Surrogate-model predictions

α-Al2O3 [R-3c], Re–Si defect pair (ReAl–SiAl) by surrogate HSE06 (remark: shallow levels aren't counted) -> trap level Et − Ev (+4/+5) 0.26 eV
wurtzite GaN [P6_3mc], B–Na defect pair (BGa–NaGa) by surrogate HSE06 (remark: shallow levels aren't counted) -> trap level Et − Ev (0/+1) 0.26 eV
monoclinic ZrO2 [P21/c], Ge on Zr's site next to W on Zr's site by ML-predicted HSE06 -> binding energy of the complex (Ge_Zr (q = +1) + W_Zr (q = +2) -> (Ge_Zr–W_Zr) (q = +3), energy released on pairing) 0.04 eV
cubic Y2O3 [Ia-3], C on O's site next to interstitial Mn by ML-HSE06 (remark: shallow levels aren't counted) -> acceptor ionization energy (-1/0) 3.92 eV
zincblende CdTe [F-43m], I–I defect pair (ITe–ITe) by surrogate HSE06 -> binding energy of the complex (EF at the CBM, energy released on pairing) -0.21 eV
anatase (TiO2), Li–Cl defect pair (Li_Ti–Cl_i) by surrogate HSE06 -> binding energy of the complex (Li_Ti (q = -1) + Cl_i (q = +1) -> (Li_Ti–Cl_i) (q = 0), energy released on pairing) 1.2 eV
baddeleyite-type HfO2, K–Mg defect pair (KHf–MgHf) by ML-HSE06 -> binding energy of the complex (K_Hf (q = +1) + Mg_Hf (q = 0) -> (K_Hf–Mg_Hf) (q = +1), energy released on pairing) 1.6 eV
4H-SiC [P63mc], As on Si's site next to Au on Si's site by ML-HSE06 (remark: shallow levels aren't counted) -> acceptor ionization energy (-1/0) 1.51 eV
zincblende InP [F-43m], Ga–Cr defect pair (Ga_P–Cr_i) by ML-predicted HSE06 (remark: shallow levels aren't counted) -> acceptor ionization energy (-1/0) 1.29 eV
HfSiO4 [I41/amd], Fe on Hf's site next to a vacancy of Si by ML-estimated HSE06 -> binding energy of the complex (Fe_Hf (q = +2) + V_Si (q = 0) -> (Fe_Hf–V_Si) (q = +2), energy released on pairing) 0.64 eV
alpha-quartz GeO2, F–Na defect pair (FO–NaGe) by ML-HSE06 (remark: shallow levels aren't counted) -> donor ionization energy (0/+1) 4.38 eV
C [Fd-3m], P on C's site next to interstitial vanadium (V, which isn't a vacancy) by surrogate HSE06 (remark: shallow levels aren't counted) -> trap level Et − Ev (0/+1) 2.69 eV
InGaZnO4 [P2/m], Se on O's site next to Zn on In's site, an ordered alloy by ML-estimated HSE06 (remark: shallow levels aren't counted) -> trap level Et − Ev (0/+1) 1.33 eV
monoclinic Ga2O3, Sn–Cu defect pair (Sn_Ga–Cu_i) by surrogate HSE06 (remark: shallow levels aren't counted) -> trap level Et − Ev (+2/+3) 1.44 eV
zircon (ZrSiO4), Na–Sn defect pair (NaSi–SnZr) by ML-predicted HSE06 (remark: shallow levels aren't counted) -> acceptor ionization energy (-1/0) 1.5 eV
beta-Si3N4, Se–Ti defect pair (SeN–TiSi) by ML-HSE06 -> binding energy of the complex (Se_N (q = -1) + Ti_Si (q = -1) -> (Se_N–Ti_Si) (q = -2), energy released on pairing) 0.41 eV
zinc-blende GaAs [F-43m], C on Ga's site next to interstitial Fe by surrogate HSE06 (remark: shallow levels aren't counted) -> acceptor ionization energy (-1/0) 1.15 eV
alpha-Ge, Zn–O defect pair (Zn_Ge–O_i) by surrogate HSE06 -> binding energy of the complex (Zn_Ge (q = -2) + O_i (q = 0) -> (Zn_Ge–O_i) (q = -2), energy released on pairing) 0.03 eV
TaN [P-6m2], Se migration by the vacancy mechanism, WC-type, on Ta's site, paired with a vacancy of Ta by ML-estimated r²SCAN -> migration barrier 3.79 eV
low quartz (SiO2), Na–Na defect pair (Na_i–Na_i) by ML-estimated HSE06 (remark: shallow levels aren't counted) -> trap level Et − Ev (0/+2) 5.13 eV
sphalerite (ZnS), Ag–Mo defect pair (AgZn–MoZn) by estimated HSE06 (remark: shallow levels aren't counted) -> acceptor ionization energy (-1/0) 2.26 eV
wurtzite AlN, P–Si defect pair (PAl–SiAl) by estimated HSE06 -> binding energy of the complex (P_Al (q = -2) + Si_Al (q = +1) -> (P_Al–Si_Al) (q = -1), energy released on pairing) 1.38 eV
diamond cubic Si [Fd-3m], Na–Te defect pair (NaSi–TeSi) by ML-HSE06 (remark: shallow levels aren't counted) -> trap level Et − Ev (0/+1) 0.82 eV
BN [P6_3/mmc], interstitial Ba diffusion, hexagonal, doubly positive by ML-predicted r²SCAN -> migration barrier 0.55 eV
2H-MoS2 [P6_3/mmc], Ti–Mn defect pair (Ti_Mo–Mn_i) by ML-estimated HSE06 -> binding energy of the complex (Ti_Mo (q = -2) + Mn_i (q = +2) -> (Ti_Mo–Mn_i) (q = 0), energy released on pairing) 2.06 eV
Cu2O [Pn-3m], Nb–C defect pair (Nb_Cu–C_i) by ML-HSE06 -> binding energy of the complex (EF at the VBM, energy released on pairing) -0.42 eV
WSe2 [P6_3/mmc], interstitial Br diffusion, bulk 2H, triply positive by ML-HSE06 -> migration barrier 1.33 eV
GaSb [F-43m], diffusion of the Si_Ga-V_Ga complex, zinc-blende, doubly negative by estimated r²SCAN -> migration barrier 1.86 eV
ordered Si0.5Ge0.5 [F-43m], interstitial Ta diffusion, ordered zinc-blende, triply positive by surrogate r²SCAN -> migration barrier 1.79 eV
ordered Hf0.5Zr0.5O2 [Pc], W–vacancy defect pair (WHf–VHf), chemically ordered alloy by estimated HSE06 -> binding energy of the complex (EF at the CBM, energy released on pairing) -1.49 eV
MgO [Fm-3m], Sn–H defect pair (Sn_Mg–H_i) by estimated HSE06 (remark: shallow levels aren't counted) -> trap level Et − Ev (+1/+3) 3.42 eV
α-SnO [P4/nmm], interstitial Co next to interstitial Cu by estimated HSE06 (remark: shallow levels aren't counted) -> trap level Et − Ev (+2/+3) 0.09 eV